Estimates, from a fitted model

Columns: ML-estimated highest phonon frequency [cm⁻¹]; ML-estimated atomic volume Ω [Å³]
NaIn(GeS₃)₂ | 438 23.3
Y₂CrAsO₇ | 837 11.85
Bi₂Mo₄O₁₅ | 974 14.04
ScRe₃SbP₇ | 497 15.75
Ti₀.₆Au₀.₄ (P6/mmm) | 293 16.92
Ba₂NiGe₃ (Fddd) | 262 26.3
Y3Sc5O12 | 690 12.38
CaSO3 | 1032 13.44
V₃IF₂ | 401 16.73
Tl₂SnTeCl₆ | 297 29.8
Hf₄Pt₂C | 503 17.03
TaSe₀.₃Te₁.₇ | 244 25.8
SrSn(SiO₃)₃ | 1099 13.19
Rb2SnF6 | 563 16.94
Y₂Pt₂O₇ | 691 11.89
Na₄ZnP₂ | 389 25.6
NdAl2Se4 | 404 25.1
K₃Li₂Ta₃Ir₂O₁₄ | 872 12.30
KCeSN | 593 21.9
Sr₂ZnSO₆ (R-3m) | 1057 12.20
LuC₁₂ | 1698 9.04
Te0.3Sb0.7 | 165 31.1
SmVS4 | 467 22.1
Pb4Ce2V2O13 | 884 16.10
Rb₃Gd₂In₃O₉ | 607 16.36
Sm₀.₆Gd₁.₄MnNiO₆ | 659 11.30
Sb₂WS₆ | 426 22.8
Ta2Pd3O8 | 806 12.13
Ca3Er2Fe6Sb2As6 | 290 19.58
AlB₆Mn₂ (Pbam) | 965 7.91
Sc2O2Se (P-3m1) | 512 14.37
molybdenum monocarbide (MoC) | 591 10.25